Surrogate-model predictions for possibly hypothetical materials

Calculations on Ti7Nb3Zn2 in P3m1 with ML-r²SCAN yield a zero-point energy of 32.8 meV/atom. With ML-r²SCAN, we obtain for BaMg3(CO3)4 in R32 a zero-point energy of 106 meV/atom. Calculations on Cd3Ga2Te6 in R3 with ML-r²SCAN yield a zero-point energy of 20.5 meV/atom. Calculations on CdNb2F12 in P-1 with ML-r2SCAN+rVV10 yield a zero-point energy of 53.8 meV/atom. Calculations on CaY2Ge2O7F2 in P-1 with ML-r²SCAN yield a zero-point energy of 65.5 meV/atom. With ML-r²SCAN, we obtain for Zn4In3Bi3 in R3m a zero-point energy of 15.7 meV/atom. With ML-r2SCAN+U, we obtain for AgIF4 in Cmcm a zero-point energy of 37.5 meV/atom. With ML-r2SCAN+rVV10, we obtain for ordered Hf0.5Zr0.5Ag4Se4 in I-42m a zero-point energy of 21.6 meV/atom.